Machine-learning estimates, not calculations

## Ga(001) deposited on ZrSe3(001)
surrogate r²SCAN+rVV10 results
remark: this method failed a lab check: work of separation
ideal work of separation: 0.68 J/m2

## hexagonal YSi2(10-10) deposited on RbDyS2(0001)
surrogate r²SCAN+rVV10 results
remark: this method failed a lab check: work of separation
ideal work of separation: 0.27 J/m2

## Zr5Al3C(10-10) deposited on La2Si2O7(011)
surrogate r²SCAN+rVV10 results
remark: this method failed a lab check: work of separation
ideal work of separation: 0.98 J/m2

## Au(111) deposited on MoB(001)
surrogate r²SCAN+rVV10 results
ideal work of separation: 2.73 J/m2

## P6/mmm LaGa2(10-11) on Cmcm ScSi(010)
surrogate r²SCAN+rVV10 results
ideal work of separation: 1.95 J/m2

## P3221 SiO2(01-11) on F-43m AlSb(110)
surrogate r²SCAN+rVV10 results
ideal work of separation: 0.8 J/m2

## Pm-3m ScPt3(100) on Fdd2 Sr3P4(100)
surrogate r²SCAN+rVV10 results
remark: this method failed a lab check: work of separation
ideal work of separation: 3.43 J/m2

## P-6m2 MoP(0001) on C2/m Pt3Si(10-1)
surrogate r²SCAN+rVV10 results
ideal work of separation: 4.26 J/m2

## F-43m GaP(110) on Pnma YCrO3(100)
surrogate r²SCAN+rVV10 results
ideal work of separation: 1.62 J/m2

## Cmcm CaTi2O4(001) on I4/mcm V5Si3(100)
surrogate r²SCAN+rVV10 results
ideal work of separation: 2.47 J/m2

## VH2(110) deposited on cubic HfO2(111)
surrogate r²SCAN+rVV10 results
remark: this method failed a lab check: work of separation
ideal work of separation: 1.69 J/m2

## MgAu(100) deposited on AuSn(10-10)
surrogate r²SCAN+rVV10 results
ideal work of separation: 1.73 J/m2

## Cmcm ZrSi(010) on P63/mmc NiSb(10-11)
surrogate r²SCAN+rVV10 results
ideal work of separation: 2.68 J/m2

## Cmcm YGe(111) on Pm-3m Ca3SnO(110)
surrogate r²SCAN+rVV10 results
remark: this method failed a lab check: work of separation
ideal work of separation: 0.99 J/m2

## PdCu3(110) deposited on HfRu(110)
surrogate r²SCAN+rVV10 results
ideal work of separation: 4.06 J/m2

## Sc2Se3(001) deposited on Si(110)
surrogate r²SCAN+rVV10 results
ideal work of separation: 1.39 J/m2